Learned estimates of DFT results for possibly hypothetical materials.

ML-r²SCAN+rVV10 gives Ge1 Se2 Sr1 (R3m, #160) (temperature: 300) a directionally averaged lattice thermal conductivity κl at 300 K for a monoisotopic composition (Peierls–Boltzmann equation, r2SCAN) of 1.62 W/(m K).
ML-r²SCAN+rVV10 gives Fm-3m NiSi2(110) on R3c LiNbO3(11-20) (remark: this method failed a lab check) a work of interfacial separation of 1.16 J m⁻².
ML-r²SCAN, from the Fermi surface gives Al7 Cu5 Y1 (Imm2, #44) a ⟨ωp⟩ of 4.63 eV.
ML-DFT (r2SCAN) gives Cu alloyed with F (T = 500 K) a grain-boundary segregation free energy ΔG_seg of -0.97 eV.
ML-DFT (r2SCAN) predicts that melt-quenched amorphous Mg0.82Al0.18 (remark: a learned potential made the glass) has a mass density of 2.37 g cm⁻³.
ML-hybrid DFT (HSE06) gives K4Li2Cu3P6O21 (P-3m1) a high-frequency relative permittivity of 2.55.
ML-r²SCAN+rVV10 with HSE06 band edges predicts that monolayer MoSe2 on Pt(100) (remark: this method failed a lab check) has an n-SBH of 0.99 eV.
ML-r²SCAN+rVV10 predicts that As1 Be1 Bi1 Cs4 (P2_1/m, #11) has an electron effective mass of 0.29 m_0.
ML-r²SCAN+rVV10 with HSE06 band edges predicts that monolayer phosphorene in contact with CuZn(110) (remark: this method failed a lab check) has an n-SBH of 0.46 eV.
ML-r²SCAN+rVV10 predicts that monolayer ZrS3 in contact with Sn(100) has a rigid work of separation of 0.36 J m⁻².
ML-r²SCAN+rVV10 with HSE06 band edges gives monolayer HfSe2 in contact with Ga(010) (remark: this method failed a lab check) an n-SBH of 0.22 eV.
ML-r²SCAN+rVV10 gives Na2 Te3 Th1 (C2/m, #12) (remark: without LO-TO splitting) a highest optical phonon frequency at Γ of 168 1/cm.
ML-DFT (r2SCAN) predicts that a (10-13)-oriented surface of Al1 Au8 Cu6 Ti2 (P6mm, #183) has an E_vac − EF of 4.68 eV.
ML-r²SCAN+rVV10 gives Cs1 Mn4 Pb1 Zr3 (P6/mmm, #191) a predicted band gap of 0.00 eV.
ML-r²SCAN on a learned potential's paths gives migration of the oxygen vacancy in ordered Ti0.5Zr0.5O2 (Cmmm, #65) (ion charge: -2, path: the easiest) a migration energy ΔEm of 0.98 eV.
ML-DFT (r2SCAN) gives Cr3 N5 Sc2 (P6_3/mmc, #194) a predicted band gap of 0.59 eV.